Estimated by a model fitted to DFT

surrogate HSE06 run on 2H-MoS2 in P63/mmc, Sc at a Mo site paired with a S vacancy (remark: shallow levels aren't counted) finished: 0/-1 ionization level above the VBM = 0.07 eV
surrogate r2SCAN run on SiC in F-43m, vacancy-mediated copper diffusion, 3C, on Si's site, paired with a vacancy of Si, charge +1 finished: migration enthalpy = 4.48 eV
ML-estimated HSE06 run on alpha-Al2O3 in R-3c, Ni on Al's site next to a vacancy of O (remark: shallow levels aren't counted) finished: thermodynamic -2/-3 level above the valence band = 7.5 eV
ML-HSE06 run on β-Ga2O3, Fe_Ga-Cl_i pair (remark: shallow levels aren't counted) finished: position of the 0/-1 level above the VBM = 3.55 eV
ML-r2SCAN run on zinc-blende GaSb, F_int, q = -1 finished: migration barrier = 0.86 eV
estimated HSE06 run on β-Si3N4, Si_i defect next to a single S atom replacing N (remark: shallow levels aren't counted) finished: -2/-3 level below the conduction band minimum = 0.24 eV
ML-predicted HSE06 run on low quartz (SiO2), first-neighbour pair formed by an interstitial Li atom and a single F atom replacing O finished: stabilization energy of the pair in F_O(-1) + Li_i(+1) → F_O–Li_i(0) = 1.76 eV
estimated HSE06 run on silicon, substitutional As on the Si site directly beside the Mn interstitial finished: binding energy (positive if they attract) (As_Si(+1) + Mn_i(0) + e⁻ → As_Si–Mn_i(0)) = 0.36 eV
surrogate HSE06 run on alpha-GaN, Ga_i-H_i complex finished: equilibrium binding energy at the valence band's top = -0.98 eV
ML-HSE06 run on diamond (C), one Li atom in an interstitial position immediately neighbouring a single C vacancy finished: binding energy (positive if they attract) (v_C(0) + Li_i(+1) → v_C–Li_i(+1)) = 3.34 eV
ML-estimated HSE06 run on 2H-WSe2, Nb on W's site next to interstitial Cu finished: binding energy (Fermi level at the conduction band's bottom) = 0.33 eV
ML-HSE06 run on monoclinic HfO2 in P21/c, 1NN complex of one Ti atom in place of a host Hf atom with Nb on the Hf sublattice finished: equilibrium binding energy at the conduction band's bottom = -0.35 eV
estimated HSE06 run on monoclinic ZrO2 in P21/c, Fe_Zr-Mn_i pair finished: pair binding energy (Fe_Zr(-2) + Mn_i(0) → Fe_Zr–Mn_i(-2)) = 0.67 eV
estimated HSE06 run on wurtzite AlN, P in place of one N atom beside substitutional La on the Al sublattice (remark: shallow levels aren't counted) finished: CBM-referenced depth of ε(+4/+3) = 5.23 eV
surrogate HSE06 run on bixbyite In2O3, S on O's site next to interstitial O (remark: shallow levels aren't counted) finished: transition level above valence band (+2/0) = 2.06 eV
surrogate r2SCAN run on orthorhombic NiSi, Sn_Si + V_Si complex finished: migration barrier = 1.85 eV
ML-estimated HSE06 run on Hf0.5Zr0.5O2 in hafnia's polar orthorhombic form, with Hf and Zr in alternate (001) planes, nearest-neighbor pair of W substituting for Hf and Sr replacing a Hf atom finished: complex binding energy with E_F at the host's own trapped hole's level = -0.23 eV
ML-r2SCAN run on BN in F-43m, mobile interstitial K carrying total charge +1, zinc-blende finished: rate-limiting migration barrier = 1.85 eV
surrogate r2SCAN run on garnet Y3Al5O12, S_O + V_O complex in charge state +2 finished: kinetic barrier to long-range diffusion = 2.18 eV
ML-estimated HSE06 run on InGaAs2 in P-4m2, Ti_int^+4, ordered zinc-blende finished: hopping barrier for long-range diffusion = 1.6 eV
ML-predicted r2SCAN run on BAs in F-43m, Sb(B) diffusing via V(B) carrying total charge +1, zinc-blende finished: migration energy = 4.39 eV
ML-HSE06 run on InGaZnO4 in P2/m, nearest-neighbour configuration of Mg at a site normally held by In and the F-on-O substitution, an ordered alloy finished: binding energy (Fermi level at the valence band's top) = 0.13 eV
ML-predicted HSE06 run on fluorite CaF2, In_Ca substitutional defect next to an extra O atom between lattice sites (remark: shallow levels aren't counted) finished: energy of the 0/-1 transition above the valence band top = 4.18 eV
estimated HSE06 run on zinc-blende InP, substitutional Cd on the In sublattice next to a Co atom at an interstitial site (remark: shallow levels aren't counted) finished: +1/0 transition level relative to the CBM (downward) = 0.74 eV